Learned estimates of DFT results for known or invented materials (not first-principles results).

With ML-r2SCAN, we obtain for Hf₂Al₃In₄Pd₁₈Pt₆ [P1, No. 1] a root-mean-square Fermi velocity of 4.51 ×10⁵ m/s.
Calculations on Sc₄InSnN₂ [P6̄m2, No. 187] with ML-r2SCAN yield a root-mean-square Fermi velocity of 4.72 ×10⁵ m/s.
Calculations on Mg₃RhPd₂ [P4/mmm, No. 123] with ML-r2SCAN yield a root-mean-square Fermi velocity of 7.9 ×10⁵ m/s.
Calculations on SrY₂Co₉ [R3̄m, No. 166] with ML-r2SCAN yield a root-mean-square Fermi velocity of 2.42 ×10⁵ m/s.
Calculations on Cr₄Fe₂Ga₃C₃ [C2/c, No. 15] with ML-r2SCAN yield a root-mean-square Fermi velocity of 1.71 ×10⁵ m/s.
Calculations on Lu₃Te₅ [P6₃/mcm, No. 193] with ML-r2SCAN yield a root-mean-square Fermi velocity of 8.7 ×10⁵ m/s.
Calculations on Pt₉Pd₂Ge [P4/mmm, No. 123] with ML-r2SCAN yield a root-mean-square Fermi velocity of 2.75 ×10⁵ m/s.
Calculations on In₂Ni₁₆BiS₃ [Cmcm, No. 63] with ML-r2SCAN yield a root-mean-square Fermi velocity of 1.93 ×10⁵ m/s.
Calculations on La8Si2Ni7Rh5 [Cmmm] with ML-r2SCAN yield a root-mean-square Fermi velocity of 2.46 ×10⁵ m/s.
With ML-r2SCAN, we obtain for Sr₂In₁₂PdPt₇ [P3̄m1, No. 164] a root-mean-square Fermi velocity of 6.93 ×10⁵ m/s.
With ML-r2SCAN, we obtain for ErOs₂As₂ [I4/mmm, No. 139] a root-mean-square Fermi velocity of 5.82 ×10⁵ m/s.
With ML-r2SCAN, we obtain for Sc₅Pt₂As [I4/mcm, No. 140] a root-mean-square Fermi velocity of 2.04 ×10⁵ m/s.
Calculations on YZr4Se8 [F-43m] with ML-r2SCAN yield a root-mean-square Fermi velocity of 3.31 ×10⁵ m/s.
Calculations on LaSc₁₄Si₂₈Ni₁₉Rh₇ [R3, No. 146] with ML-r2SCAN yield a root-mean-square Fermi velocity of 2.95 ×10⁵ m/s.
With ML-r2SCAN, we obtain for Rh₅SnB₂ [P6₂22, No. 180] a root-mean-square Fermi velocity of 2.59 ×10⁵ m/s.
With ML-r2SCAN+rVV10, we obtain for La₄SbTe₂Se [P2/m, No. 10] a root-mean-square Fermi velocity of 5.22 ×10⁵ m/s.